Estimates, from a fitted model

For each compound: ML-estimated Debye temperature [kelvin]; ML-estimated shear modulus [GPa]; ML-estimated thermal conductivity [W/(m K)]; ML-estimated formation energy [eV/atom]
Hf2Ti5NbFe2 is 307 48 13 -0.16
YbMg2Cu8.82Ni0.18 is 304 42 54 -0.13
aluminum germanide (AlGe₂) is 320 36 31 -0.05
zinc phosphide (ZnP) is 380 49 3.1 -0.30
NiCuGa is 347 51 59 -0.27
CsCo2As2 is 247 31 10 -0.41
lanthanum zirconium arsenide (La₃ZrAs₅) is 272 44 6.4 -1.5
Fe₂₉Lu₂Ge₄B₉ is 464 90 9 -0.24
CuSn₂As₂.₉₈P₀.₀₂ is 251 27 2.9 -0.08
Ba₂.₆₄GeTe₀.₅Se₁.₅ is 190 19 0.78 -1.7
AlCO is 740 80 22 -1.6
Pr-Al-Sn compound Pr₅AlSn₂ is 205 28 1.3 -0.68
Y-Au compound Y₇Au₃ is 196 21 1.4 -0.62
titanium germanide (TiGe₃) is 421 76 29 -0.34
Ba-Hg compound BaHg₁₃ is 97.5 10 10 -0.15
molybdenum tin oxide (MoSn₂O₅) is 270 24 3.0 -1.8
aluminum chromium fluoride (Al₂₀CrF₂) (Fd3̄m) is 468 44 21 -0.35
La₂Cs₇ICl₁₂ is 134 6.6 0.53 -2.4
DyCuP2 (P4/nmm) is 322 52 24 -1.0
Hf-Ba-Sn compound HfBa₂Sn is 149 16 1.1 -0.42
copper silver ruthenium oxide (Cu₃AgRu₄O₁₂) is 469 76 5.4 -1.0
TiSiI is 244 24 7.0 -0.70
Al-Cu-Ti compound Al₄₃Cu₆Ti₄ is 465 52 26 -0.20
cerium chromium silicide (CeCrSi₃) is 370 71 3.9 -0.57